Estimates for ideal, clean interfaces

With ML-estimated r2SCAN+rVV10, we obtain for Pb(111) on top of trigonal La2O3(01-11) (remark: this method failed a lab check: work of separation) a work of separation of 0.54 J/m².

Calculations on Im-3m Mo(100) on Pnma MgB4(001) with ML-estimated r2SCAN+rVV10 (remark: this method failed a lab check: work of separation) yield a work of separation of 4.22 J/m².

With ML-estimated r2SCAN+rVV10, we obtain for Fm-3m Co2MnSi(110) on Pnma LaRhO3(001) (remark: this method failed a lab check: work of separation) a work of separation of 2.81 J/m².

Calculations on WP2(021) on top of LuVO4(110) with ML-estimated r2SCAN+rVV10 (remark: this method failed a lab check: work of separation) yield a work of separation of 0.51 J/m².